Surrogate-model predictions

{"formula": "SnO2(101) with a Pd(110) overlayer", "xc": "ML-r2SCAN+rVV10", "remark": "this method failed a lab check: work of separation", "work of separation [J/m^2]": 1.96}
{"formula": "P4/mbm Hf3Ge2(110) on C2/c LiTa3O8(110)", "xc": "ML-r2SCAN+rVV10", "remark": "this method failed a lab check: work of separation", "work of separation [J/m^2]": 1.78}
{"formula": "Pnnm PtGe2(110) on Im-3m Li(100)", "xc": "ML-r2SCAN+rVV10", "work of separation [J/m^2]": 1.99}
{"formula": "Fm-3m ThGe(100) on Immm Ti3B4(001)", "xc": "ML-r2SCAN+rVV10", "work of separation [J/m^2]": 2.14}
{"formula": "Si(110) with a Co2FeGa(100) overlayer", "xc": "ML-r2SCAN+rVV10", "remark": "this method failed a lab check: work of separation", "work of separation [J/m^2]": 3.89}
{"formula": "RhF3(01-12) with a Sr2B2O5(101) overlayer", "xc": "ML-r2SCAN+rVV10", "work of separation [J/m^2]": 0.89}
{"formula": "Fm-3m CoSi2(111) on Pm-3m HoRh(100)", "xc": "ML-r2SCAN+rVV10", "work of separation [J/m^2]": 4.32}
{"formula": "Si2N2O(100) with a FeSe2(001) overlayer", "xc": "ML-r2SCAN+rVV10", "work of separation [J/m^2]": 2.15}